Formula	Functional	Remark	Electron barrier from the first layer into the second [eV]
junction between K₀.₅Ag₀.₅NbO₃ and Ba₀.₅Sr₀.₅Zr₀.₇₅Sn₀.₂₅O₃, (001) orientation, at the in-plane lattice constant of KNbO₃	an ML model of a dielectric-dependent hybrid + SOC	this method failed a lab check	2.67
K0.5Ag0.5TaO3/PbHfO3 on PrScO3(001)	an ML model of a dielectric-dependent hybrid + SOC	this method failed a lab check	0.38
junction between β-AlGaO₃ and β-Al₁.₅In₀.₂₅Ga₀.₂₅O₃, (001) orientation, at the in-plane lattice constant of β-Al₁.₂₅In₀.₂₅Ga₀.₅O₃	an ML model of a dielectric-dependent hybrid + SOC	this method failed a lab check	-0.06
junction between β-Al₁.₅In₀.₅O₃ and β-AlIn₀.₂₅Ga₀.₇₅O₃, (010) orientation, at the in-plane lattice constant of β-Al₀.₇₅In₀.₅Ga₀.₇₅O₃	an ML model of a dielectric-dependent hybrid + SOC	this method failed a lab check	-0.22
junction between Sr₀.₅Pb₀.₅HfO₃ and LaScO₃, (001) orientation, at the in-plane lattice constant of SrTiO₃	an ML model of a dielectric-dependent hybrid + SOC	this method failed a lab check	1.52
junction between β-Al₀.₇₅In₀.₂₅GaO₃ and β-Al₁.₂₅In₀.₅Ga₀.₂₅O₃, (010) orientation, at the in-plane lattice constant of β-Ga₂O₃	an ML model of a dielectric-dependent hybrid + SOC	this method failed a lab check	-0.12
junction between PbZr₀.₇₅Hf₀.₂₅O₃ and KNbO₃, (001) orientation, at the in-plane lattice constant of LaInO₃	an ML model of a dielectric-dependent hybrid + SOC	this method failed a lab check	-1.31
junction between Ba₀.₅Sr₀.₅TiO₃ and LaScO₃, (001) orientation, at the in-plane lattice constant of SrTiO₃	an ML model of a dielectric-dependent hybrid + SOC	this method failed a lab check	2.70
junction between β-Al₀.₅In₀.₂₅Ga₁.₂₅O₃ and β-AlGaO₃, (010) orientation, at the in-plane lattice constant of β-Al₀.₇₅Ga₁.₂₅O₃	an ML model of a dielectric-dependent hybrid + SOC	this method failed a lab check	0.95
junction between Ba₀.₅Ca₀.₅TiO₃ and SrZr₀.₅Sn₀.₅O₃, (001) orientation, at the in-plane lattice constant of GdScO₃	an ML model of a dielectric-dependent hybrid + SOC	this method failed a lab check	2.59
junction between SrGeO₃ and NaSbO₃, (001) orientation, at the in-plane lattice constant of NaSbO₃	an ML model of a dielectric-dependent hybrid + SOC	this method failed a lab check	0.41
junction between KTaO₃ and Sr₀.₅Pb₀.₅HfO₃, (001) orientation, at the in-plane lattice constant of Ba₀.₅Ca₀.₅TiO₃	an ML model of a dielectric-dependent hybrid + SOC	this method failed a lab check	1.12
NaSbO3/KNb0.5Sb0.5O3 on SrTiO3(001)	an ML model of a dielectric-dependent hybrid + SOC	this method failed a lab check	1.87
junction between β-Al₁.₂₅Ga₀.₇₅O₃ and β-Al₀.₅In₀.₅GaO₃, (001) orientation, at the in-plane lattice constant of β-Ga₂O₃	an ML model of a dielectric-dependent hybrid + SOC	this method failed a lab check	-1.12
LaAlO3/CaTiO3 on LaAlO3(001)	an ML model of a dielectric-dependent hybrid + SOC	this method failed a lab check	-1.58
junction between CaTi₀.₇₅Ge₀.₂₅O₃ and NaSbO₃, (001) orientation, at the in-plane lattice constant of GdScO₃	an ML model of a dielectric-dependent hybrid + SOC	this method failed a lab check	-1.57
junction between LaScO₃ and LaLuO₃, (001) orientation, at the in-plane lattice constant of NdGaO₃	an ML model of a dielectric-dependent hybrid + SOC	this method failed a lab check	0.72
junction between β-Al₁.₂₅Ga₀.₇₅O₃ and β-Ga₂O₃, (001) orientation, at the in-plane lattice constant of β-AlIn₀.₅Ga₀.₅O₃	an ML model of a dielectric-dependent hybrid + SOC	this method failed a lab check	-1.09
β-Al1.5In0.5O3/β-Al1.5Ga0.5O3 on β-Al0.75In0.25GaO3(001)	an ML model of a dielectric-dependent hybrid + SOC	this method failed a lab check	0.44
junction between LaScO₃ and Ca₀.₅Pb₀.₅SnO₃, (001) orientation, at the in-plane lattice constant of PrScO₃	an ML model of a dielectric-dependent hybrid + SOC	this method failed a lab check	-2.23
junction between Ca₀.₅Pb₀.₅TiO₃ and LaAl₀.₇₅Sc₀.₂₅O₃, (001) orientation, at the in-plane lattice constant of SrTiO₃	an ML model of a dielectric-dependent hybrid + SOC	this method failed a lab check	2.37
junction between BaTiO₃ and LaAl₀.₅Y₀.₅O₃, (001) orientation, at the in-plane lattice constant of KNbO₃	an ML model of a dielectric-dependent hybrid + SOC	this method failed a lab check	3.23
PbZr0.75Ti0.25O3/LaScO3 on LaScO3(001)	an ML model of a dielectric-dependent hybrid + SOC	this method failed a lab check	2.07
β-Al1.25In0.25Ga0.5O3/β-AlIn0.5Ga0.5O3 on β-In0.5Ga1.5O3(001)	an ML model of a dielectric-dependent hybrid + SOC	this method failed a lab check	-0.38
junction between Ca₀.₅Pb₀.₅SnO₃ and KTaO₃, (001) orientation, at the in-plane lattice constant of K₀.₅Ag₀.₅NbO₃	an ML model of a dielectric-dependent hybrid + SOC	this method failed a lab check	-0.48
junction between β-Al₀.₂₅In₀.₅Ga₁.₂₅O₃ and β-In₀.₂₅Ga₁.₇₅O₃, (010) orientation, at the in-plane lattice constant of β-Al₁.₂₅Ga₀.₇₅O₃	an ML model of a dielectric-dependent hybrid + SOC	this method failed a lab check	0.11
junction between SrTiO₃ and NaTa₀.₅Sb₀.₅O₃, (001) orientation, at the in-plane lattice constant of La₀.₅Bi₀.₅LuO₃	an ML model of a dielectric-dependent hybrid + SOC	this method failed a lab check	0.43
junction between β-Al₀.₇₅In₀.₂₅GaO₃ and β-AlGaO₃, (2̄01) orientation, at the in-plane lattice constant of β-Al₁.₅Ga₀.₅O₃	an ML model of a dielectric-dependent hybrid + SOC	this method failed a lab check	0.45
junction between β-Al₁.₂₅In₀.₂₅Ga₀.₅O₃ and β-Al₀.₂₅Ga₁.₇₅O₃, (001) orientation, at the in-plane lattice constant of β-AlIn₀.₂₅Ga₀.₇₅O₃	an ML model of a dielectric-dependent hybrid + SOC	this method failed a lab check	-0.45
junction between KTa₀.₂₅Sb₀.₇₅O₃ and KSbO₃, (001) orientation, at the in-plane lattice constant of Sr₀.₅Ca₀.₅HfO₃	an ML model of a dielectric-dependent hybrid + SOC	this method failed a lab check	-1.32
junction between PbZr₀.₅Hf₀.₅O₃ and BaSnO₃, (001) orientation, at the in-plane lattice constant of LaAl₀.₂₅Sc₀.₇₅O₃	an ML model of a dielectric-dependent hybrid + SOC	this method failed a lab check	-1.09
β-Al0.5In0.25Ga1.25O3/β-Al1.25Ga0.75O3 on β-Ga2O3(001)	an ML model of a dielectric-dependent hybrid + SOC	this method failed a lab check	0.90